# Machine-learning estimates for known or invented materials (not first-principles results)

AlAsSb (50% Sb)/InAsP (12.5% P) interface, strained to InAs0.25P0.75 (001)
functional: ML-HSE06+SOC
remark: this method failed a lab check
hole barrier from the first layer into the second: -0.1 eV

Si0.8125Ge0.1875/Si on GaAs(110)
functional: ML-HSE06+SOC
remark: this method failed a lab check
hole barrier from the first layer into the second: 0.1 eV

Ge/In0.625Ga0.375As0.25P0.75 interface, strained to GaAs (001)
functional: ML-HSE06+SOC
remark: this method failed a lab check
hole barrier from the first layer into the second: 0.7 eV

CdS0.875Se0.125/MgSe on InP(110)
functional: ML-HSE06+SOC
remark: this method failed a lab check
hole barrier from the first layer into the second: 0.4 eV

InGaAs (93.75% In)/In0.6875Ga0.3125As0.5Sb0.5 interface, strained to In0.5Ga0.5Sb (001)
functional: ML-HSE06+SOC
remark: this method failed a lab check
hole barrier from the first layer into the second: -0.2 eV

InGaAs (31.25% In)/AlAsSb (62.5% Sb) interface, strained to InP (001)
functional: ML-HSE06+SOC
remark: this method failed a lab check
hole barrier from the first layer into the second: 0.0 eV

Cd0.1875Mg0.8125S0.6875Te0.3125/HgMgSe (68.75% Hg) interface, strained to GaP (001)
functional: ML-HSE06+SOC
remark: this method failed a lab check
hole barrier from the first layer into the second: -0.2 eV

InGaAs (12.5% In)/Al0.25Ga0.75As0.6875Sb0.3125 interface, strained to GaAs0.25P0.75 (001)
functional: ML-HSE06+SOC
remark: this method failed a lab check
hole barrier from the first layer into the second: -0.3 eV